The numbers that follow are not calculations or measurements: all are machine-learned estimates of what the specified method would give. Some random noise has been added.

For the nearest-neighbour pair of one Mo atom in an interstitial position and H substituting for O in LaAlO3 (R-3c), the ML-predicted HSE06 binding energy (energy released when two neutral defects form a neutral pair) is 3.65 eV.
The interfacial dopant segregation energy that ML-predicted r2SCAN assigns to Sn occupying one Si site at the interface of SiGe(110) with an overlayer of TiSi (FeB type) (remark: an idealized interface) is -0.71 eV.
[ML-predicted HSE06] The defect-pair binding energy for interstitial Cu directly beside interstitial Nb in Si (Fd-3m) (remark: all defects neutral) is about 0.7 eV.
This section concerns the Br_Ge substitutional defect directly beside substitutional Sr in Ge (remark: all defects neutral), whose defect-defect binding energy in ML-predicted HSE06 is about 3.47 eV.
The ML-predicted HSE06 number for the neutral-pair binding energy (positive when the pair is more stable than its separate neutral parts) of the S_Ge substitutional defect and the W interstitial side by side in germanium is about 1.61 eV.
Density functional theory with ML-predicted HSE06 puts the pair binding strength (energy by which the neutral pair lies below its separate neutral constituents) for a defect pair in SiGe with a single Ru atom replacing Si next to a single As atom replacing Si at 1.27 eV.
For the Co(0001)/Sn-ended orthorhombic perovskite-type SrSnO3(010) interface after the addition of H at 10.2 atoms per nm² (remark: not checked against measurements), the relaxed separation work at the ML-predicted r2SCAN level of theory is about 1.2 J/m2.
[ML-predicted r2SCAN+rVV10] The relaxed separation work for the W(110)/HfN(110) (rock salt structure) stack with H at a coverage of 0.92 ML between the layers (remark: this method has passed no lab check, and failed one on pairs that react) is 3.14 J/m².
In the case of rock-salt MgO containing the Sc-on-Mg substitution and a single Bi atom replacing O as nearest neighbours, the defect binding energy (pair and separate parts all uncharged, positive means bound) from ML-predicted HSE06 is 4.3 eV.
If ML-predicted r2SCAN is used for a single N atom replacing Si placed at the Ni2In3 (relaxed from COD 1538148)-on-Si(001) interface (remark: an idealized interface), the resulting best-site segregation energy is -2.47 eV.
According to ML-predicted HSE06, the trap binding energy (last interstitial only, all species neutral, positive if trapped) for the defect in silicon made by adding one Fe atom in an interstitial position to the Sn2V complex equals about 2.3 eV.
